Estimated by a model fitted to DFT

- monoclinic HfO2, complex of As substituting for O and a Cu_i interstitial: estimated HSE06 reaction energy gain for As_O(+5) + Cu_i(+3) → As_O–Cu_i(+8) -1.58 eV